Read every value below as a machine-learned estimate of what the stated method would give, not as a calculation or measurement. Some random noise has been added.

[surrogate r2SCAN+rVV10] The work of separation (relaxed separated slabs minus the joined interface, per unit area, with the impurity on its preferred side) for the interface between In(101) and 4H-type SiC(11-20) containing C at an areal density of 4.7 nm^-2 (remark: this method failed its lab check) is 1.6 J/m².
We report the surrogate HSE06 neutral-state binding energy for Ta occupying one Si site directly beside Ru at a site normally held by Si in 3C-SiC as 2.10 eV.
[surrogate HSE06] The neutral-pair binding energy for the first-neighbour pair formed by Sr at a site normally held by Si and a single Li interstitial in SiGe (F-43m) is about 1.7 eV.
Result for the nearest-neighbour pair of substitutional vanadium on the Si site and substitutional Y on the Ge site in SiGe, ordered as zinc blende (the real alloy is random), surrogate HSE06 level, pair dissociation energy (energy needed to split the neutral pair into isolated neutral defects): about 3.0 eV.
The surrogate HSE06 value of the pair binding energy (neutral charge states, negative if unbound) for the Co-on-Ge substitution and an interstitial Ni atom in adjacent positions in the Ge lattice is 1.85 eV.
In the case of bulk hexagonal BN containing interstitial H and one Li atom in place of a host B atom as nearest neighbours, the pair stabilization energy (energy saved by combining two neutral defects into a neutral complex) from surrogate HSE06 is 5.8 eV.
For reference, the surrogate HSE06 neutral-pair binding energy (positive when the pair is more stable than its separate neutral parts) for the B_i defect and one La atom in place of a host Si atom in adjacent positions in the SiGe, ordered as zinc blende (the real alloy is random) lattice is 3.1 eV.
This section concerns Co at an interstitial site immediately neighbouring a single H atom replacing Te in ZnTe, whose pair dissociation energy (energy needed to split the neutral pair into isolated neutral defects) in surrogate HSE06 is about 2.0 eV.
Note that the surrogate r2SCAN interfacial dopant segregation energy for an interface between TiNi2Ga (relaxed from COD 1522461) and Si(111) containing Pt at an interstitial site (remark: an idealized interface) is -1.0 eV.
Entry for the interface between Rh(001) and fluorite-type ThO2(111) containing 6.5 atoms of Mn per square nanometre (remark: not checked against measurements): surrogate r2SCAN relaxed interfacial work of separation = 1.2 J/m².
The segregation energy per atom (most stable interface position minus a position inside the semiconductor) that surrogate r2SCAN assigns to an extra Hf atom between lattice sites at the interface of SiGe(110) with an overlayer of Ir2Si (Co2Si type) (remark: an idealized interface) is -3.32 eV.
What does surrogate r2SCAN give for the best-site segregation energy of Zn on a host lattice site at an interface site in the TiSi (FeB type)/Ge(111) stack (remark: an idealized interface)? -0.8 eV.
The dopant segregation energy (best interface site relative to the semiconductor interior, negative if the interface is preferred) obtained with surrogate r2SCAN for the O_i defect sitting between the amorphous Lu2O3 film and the Ge(001) surface (remark: an idealized interface; a learned potential made the glass) is about -1.01 eV.
The predicted neutral-interstitial binding energy for the vacancy-centred SeV cluster in Si with the S interstitial attached, using surrogate HSE06, is 4.6 eV.
The surrogate HSE06 result for the binding energy (energy released when two neutral defects form a neutral pair) of the nearest-neighbour pair of the Fe-on-W substitution and Mg on the W sublattice in WS2 (P63/mmc) is 0.76 eV.
Applied to a defect pair in silicon with a single Ta interstitial next to a substitutional Pd atom, surrogate HSE06 gives the binding energy (separated minus paired, all defects neutral) as about 1.9 eV.
Based on surrogate r2SCAN, the interface segregation energy for a single Sc interstitial at the plane of contact between NbPt2 (relaxed from COD 1523673) and Si(110) (remark: an idealized interface) is estimated at about -3.2 eV.
